These calculated values have been blurred a little, so none is exact

Q: What does approximate HSE06 hybrid DFT give for a complex of a Si antisite on the N site and a substitutional O impurity at the N site in β-trisilicon tetranitride (remark: some electrons of O_N–Si_N(-4) may be the host's own; O_N–Si_N(-4) may not be converged)?
A: The charge-state transition level (2−/4−) referenced to the VBM is 4.84 eV.

Q: What does approximate HSE06 hybrid DFT give for a complex of a substitutional Ti impurity at the Ga site and a substitutional Hf impurity at the Ga site in monoclinic gallium sesquioxide?
A: The pairing energy (EF at midgap, positive if bound) is -0.57 eV.

Task: estimate the approximate HSE06 hybrid DFT result for a complex of a substitutional P impurity at the Ge site and a substitutional P impurity at the Ge site in zincblende SiGe in F4̄3m (modeled as an ordered alloy) (remark: P_Ge–P_Ge(0) can rearrange into a lower defect; P_Ge–P_Ge can rearrange into a lower defect).
Answer: pairing energy (neutral pair from neutral constituents, positive if bound) -0.42 eV

Task: estimate the approximate HSE06 hybrid DFT result for C on B's site next to C on N's site in h-BN in P63/mmc.
Answer: charge-state transition level (+/0) referenced to the VBM 0.96 eV

Q: What does approximate HSE06 hybrid DFT give for a complex of a substitutional Ta impurity at the Hf site and a substitutional Ba impurity at the Hf site in m-hafnium(IV) oxide (remark: the host may rearrange around Ba_Hf(0))?
A: The pairing energy (neutral pair from neutral constituents, positive if bound) is 3.52 eV.

Task: estimate the approximate HSE06 hybrid DFT result for a complex of a substitutional Zn impurity at the In site and a substitutional N impurity at the O site in cubic diindium trioxide.
Answer: charge-state transition level (4+/3+) referenced to the VBM 1.26 eV

Q: What does approximate r2SCAN meta-GGA give for diffusion of interstitial Si in hafnium zirconate (HfZrO₄) in Pc (ordered ferroelectric, 4+ charge state)?
A: The migration barrier along [1 0 0] is 1.83 eV.

Q: What does approximate HSE06 hybrid DFT give for a complex of a substitutional N impurity at the O site and a substitutional F impurity at the O site in rhombohedral perovskite lanthanum aluminium oxide?
A: The pairing energy (F_O (q = +1) + N_O (q = -1) -> (F_O–N_O) (q = 0), positive if bound) is -0.22 eV.

Q: What does approximate HSE06 hybrid DFT give for diffusion of interstitial Sb in aluminum(III) oxide (Al₂O₃) in R3̄c (corundum, 5+ charge state) (remark: In r2SCAN a form with the displaced host atom further from the guest, or the host further rearranged, lies up to 0.7 eV below the lowest compact form)?
A: The E_mig for 3D diffusion is 4.42 eV.

Task: estimate the approximate r2SCAN meta-GGA result for diffusion of interstitial Ge in InGaAs₂ in P4̄m2 (ordered zinc-blende, 2+ charge state).
Answer: migration energy in the (0 0 1) plane 1.2 eV

Task: estimate the approximate r2SCAN meta-GGA result for diffusion of interstitial Fe in tungsten(IV) selenide (WSe₂) in P6₃/mmc (bulk 2H, 1+ charge state, unpaired electrons: 3).
Answer: migration energy in the (0 0 1) plane 0.35 eV

Q: What does approximate r2SCAN meta-GGA give for diffusion of interstitial Cr in aluminium nitride (AlN) (3+ charge state, unpaired electrons: 3)?
A: The migration energy in the (0 0 1) plane is 2.03 eV.

Task: estimate the approximate HSE06 hybrid DFT result for substitutional S in diamond (carbon).
Answer: charge-state transition level (2+/+) referenced to the VBM 2.77 eV

Task: estimate the approximate HSE06 hybrid DFT result for C on Ga's site next to C on N's site in wurtzite GaN in P63mc.
Answer: pairing energy (neutral pair from neutral constituents, positive if bound) 3.63 eV

Q: What does approximate r2SCAN meta-GGA give for diffusion of interstitial Hf in carborundum (SiC) in P6₃mc (4H, neutral charge state) (remark: The lowest form's or the saddle's largest moves, in the smaller cell and then in HSE06, add up to over 0.8 Å, so HSE06's value is less sure)?
A: The migration energy in the (0 0 1) plane is 1.8 eV.

Q: What does approximate HSE06 hybrid DFT give for a complex of a substitutional Sn impurity at the Ga site and a substitutional Sn impurity at the Ga site in indium gallium zinc oxide (InGaZnO₄) in P2/m (modeled as an ordered alloy)?
A: The pairing energy (EF at midgap, positive if bound) is -0.18 eV.

Q: What does approximate HSE06 hybrid DFT give for B on Si's site next to a vacancy of Si in diamond cubic Si in Fd-3m?
A: The pairing energy (B_Si (q = -1) + V_Si (q = 0) -> (B_Si–V_Si) (q = -1), positive if bound) is -0.02 eV.

Task: estimate the approximate HSE06 hybrid DFT result for a complex of an As-site vacancy and a substitutional N impurity at the As site in gallium monoarsenide (GaAs) (remark: N_As–v_As can rearrange into a lower defect; v_As can rearrange into a lower defect).
Answer: pairing energy (N_As (q = 0) + V_As (q = +1) -> (N_As–V_As) (q = +1), positive if bound) -0.02 eV

Task: estimate the approximate HSE06 hybrid DFT result for a complex of H at an interstitial site and a substitutional P impurity at the Te site in cadmium(II) telluride (CdTe).
Answer: pairing energy (neutral pair from neutral constituents, positive if bound) 2.74 eV

Task: estimate the approximate r2SCAN meta-GGA result for diffusion of interstitial Ge in yttrium aluminium garnet (Y₃Al₅O₁₂) in Ia3̄d (garnet, 2+ charge state).
Answer: migration barrier along [1 1 1̄] 1.19 eV

Task: estimate the approximate HSE06 hybrid DFT result for a complex of H at an interstitial site and a substitutional Y impurity at the Zr site in zircon (ZrSiO₄).
Answer: pairing energy (Y_Zr (q = -1) + Hᵢ (q = -1) -> (Y_Zr–Hᵢ) (q = -2), positive if bound) -0.48 eV

Q: What does approximate HSE06 hybrid DFT give for a complex of interstitial O and a substitutional S impurity at the O site in α-quartz silicon(IV) oxide?
A: The pairing energy (S_O (q = 0) + Oᵢ (q = 0) -> (S_O–Oᵢ) (q = 0), positive if bound) is 2.71 eV.

Q: What does approximate HSE06 hybrid DFT give for a complex of a substitutional Nb impurity at the Ti site and a substitutional Al impurity at the Ti site in rutile titanium(IV) oxide in P4₂/mnm (remark: sensitive to the host's soft mode)?
A: The charge-state transition level (2+/+) referenced to the VBM is 0.53 eV.

Task: estimate the approximate HSE06 hybrid DFT result for a complex of a substitutional Al impurity at the Y site and a substitutional Al impurity at the Y site in C-type yttrium sesquioxide.
Answer: pairing energy (Al_Y (q = 0) + Al_Y (q = 0) -> (Al_Y–Al_Y) (q = 0), positive if bound) 0.5 eV

Task: estimate the approximate r2SCAN meta-GGA result for diffusion of interstitial Ag in calcium difluoride (CaF₂) in Fm3̄m (fluorite-type, neutral charge state, unpaired electrons: 1).
Answer: E_mig for 3D diffusion 0.83 eV

Q: What does approximate r2SCAN meta-GGA give for the Co–vacancy pair moving on the Ta sublattice in tantalum(III) nitride (TaN) in P6̄m2 (WC-type)?
A: The migration energy in the (0 0 1) plane is 2.81 eV.

Q: What does approximate HSE06 hybrid DFT give for a vacancy of O next to a vacancy of O in Si2N2O in Cmc21 (remark: v_O–v_O(+4) may not be converged)?
A: The pairing energy (V_O (q = +2) + V_O (q = +2) -> (V_O–V_O) (q = +4), positive if bound) is -1.5 eV.

Q: What does approximate r2SCAN meta-GGA give for diffusion of interstitial Ag in germanium (Ge) (1+ charge state)?
A: The E_mig for 3D diffusion is 0.27 eV.

Q: What does approximate r2SCAN meta-GGA give for Mo migration by the interstitial mechanism in GeO2 in P3121 (α-quartz, charge +2, unpaired electrons: 2)?
A: The migration barrier along [0 0 1] is 1.11 eV.

Q: What does approximate HSE06 hybrid DFT give for a complex of a substitutional N impurity at the O site and a substitutional Al impurity at the Sc site in cubic scandium sesquioxide?
A: The pairing energy (Al_Sc (q = 0) + N_O (q = +4) -> (Al_Sc–N_O) (q = +4), positive if bound) is 0.86 eV.

Q: What does approximate HSE06 hybrid DFT give for a complex of a Si antisite on the Hf site and a substitutional F impurity at the O site in hafnon (hafnium(IV) silicate)?
A: The pairing energy (F_O (q = +1) + Si_Hf (q = 0) -> (F_O–Si_Hf) (q = +1), positive if bound) is 1.06 eV.

Q: What does approximate r2SCAN meta-GGA give for diffusion of interstitial Ru in zinc monoselenide (ZnSe) (neutral charge state, unpaired electrons: 2)?
A: The E_mig for 3D diffusion is 0.67 eV.